Estimates from a network trained on simulations for materials that may not exist (not calculations)

We ran ML-r2SCAN meta-GGA on trigonal Sn<sub>2</sub>Mg<sub>2</sub>BaSr (No. 156) and found that its plasma frequency ω<sub>p</sub> is 1.00 eV. We ran ML-RPBE on a (01-11)-oriented surface of trigonal Cu<sub>4</sub>Ti<sub>14</sub>Sc<sub>25</sub>N<sub>31</sub> (No. 143) and found that its carbon adsorption energy calculated with the RPBE functional is 1.45 eV. When Li at the Zn position (Li<sub>Zn</sub>) in cubic ZnMg<sub>3</sub>Se<sub>4</sub> (No. 215) is calculated with ML-r2SCAN+rVV10 with HSE06 band edges (remark: further charges may be stable), the (0/-) CTL above the VBM is 0.88 eV. We ran ML-r2SCAN+rVV10 on Pr2MgGeO6 (R-3) and found that its lattice contribution to the thermal conductivity at room temperature (directional average, single isotope per element, r2SCAN + BTE) is 3.15 W/(m·K). When H at an interstitial site (H<sub>i</sub>) in cubic Mg<sub>4</sub>P<sub>6</sub>N<sub>12</sub>S (No. 217) (at the chemical potential limit most favorable to the defect) is calculated with ML-r2SCAN with HSE06 band edges (remark: further charges may be stable), the E<sub>form</sub> (E<sub>F</sub> at midgap) is 1.94 eV. When melt-quenched amorphous Fe<sub>0.46</sub>B<sub>0.38</sub>Co<sub>0.16</sub> is calculated with ML-r2SCAN meta-GGA (remark: a learned potential made the glass; the modulus is about 15% above a fully relaxed glass's), the Young's modulus is 221 GPa. We ran ML-r2SCAN+U and HSE06 on Fr4K4Mn3Co3F20 (P4) and found that its high-frequency dielectric constant is 2.37. When orthorhombic HgCdCSF<sub>6</sub> (No. 32) is calculated with ML-r2SCAN+rVV10, the m<sub>h</sub>* is 4.4 mₑ.